About these data: all values are estimated by a machine-learned model of the named method and are neither calculated nor measured. Some random noise has been added.

Next is the first-neighbour pair formed by an extra Na atom between lattice sites and Pd on the In sublattice in bixbyite In2O3, where ML-HSE06 puts the neutral-pair binding energy at 0.4 eV.
The value we adopt for the ML-HSE06 neutral binding energy (referenced to the two isolated neutral defects, positive if pairing is favoured) of the Sb-on-S substitution and As on the S sublattice in adjacent positions in the bulk 2H-WS2 lattice is 0.5 eV.
For a complex of an extra Sc atom between lattice sites and Bi occupying one In site at nearest-neighbour separation in InGaAs2 (P-4m2), ML-HSE06 gives the neutral complex binding energy as 0.34 eV.
The pair stabilization energy (energy saved by combining two neutral defects into a neutral complex) for C substituting for Zr as a nearest neighbour of the Na interstitial in zircon, ZrSiO4, according to ML-HSE06, is 3.2 eV.
Going by ML-HSE06, the complex binding energy (sum of the two neutral formation energies minus that of the neutral pair) for a single Ru atom replacing Hf in the first coordination shell of one Sn atom in place of a host Hf atom in HfO2 (Pca21) should be 0.5 eV.
For the pair stabilization energy (energy saved by combining two neutral defects into a neutral complex) for a single Na interstitial and S on the O sublattice in adjacent positions in the θ-Al2O3 lattice, the ML-HSE06 value is 0.15 eV.
Evaluating the defect-pair binding energy (all species neutral, positive for attraction) for one Li atom in place of a host Ti atom and P on the Sr sublattice on neighbouring sites in SrTiO3 (I4/mcm) with ML-HSE06 gives 4.3 eV.
For reference, the ML-HSE06 binding energy (separated minus paired, all defects neutral) for the nearest-neighbour configuration of Se on the C sublattice and the Au-on-Si substitution in SiC (F-43m) is about 3.07 eV.
The predicted pairing energy (isolated neutral defects minus neutral pair, positive if bound) for the Br_Se substitutional defect and a single Se vacancy on neighbouring sites in monolayer WSe2, using ML-HSE06, is 0.9 eV.
Next is orthorhombic Si2N2O containing one Mo atom in place of a host Si atom and a vacancy on the Si sublattice as nearest neighbours, where ML-HSE06 puts the association energy (energy released on pairing, with all species neutral) at 4.9 eV.
Evaluating the pair binding energy for the first-neighbour pair formed by a single Nb atom replacing Zn and substitutional Mn on the Zn site in zinc-blende ZnTe (remark: all defects neutral) with ML-HSE06 gives 0.91 eV.
The ML-HSE06 binding energy (cost of moving the two defects far apart, all species neutral) for one Sb atom in place of a host O atom with the C-on-O substitution as its nearest neighbour in θ-Al2O3 is 0.81 eV.
This section concerns the first-neighbour pair formed by substitutional N on the O site and an interstitial Cl atom in rock-salt MgO, whose association energy (energy released on pairing, with all species neutral) in ML-HSE06 is 0.7 eV.
